Q: What does ML-r2SCAN with HSE06 band edges give for a V_{P} center in Ba3BO3P [P6_3/mmc] (remark: further charges may be stable)?
A: The (+/0) defect level above the top of the valence band is 2.2 eV.

Task: estimate the ML-r2SCAN+rVV10 with HSE06 band edges result for an Al_{Mg} center in MoMgTeO6 [P2_12_12] (remark: further charges may be stable).
Answer: (+/0) defect level above the top of the valence band 3.3 eV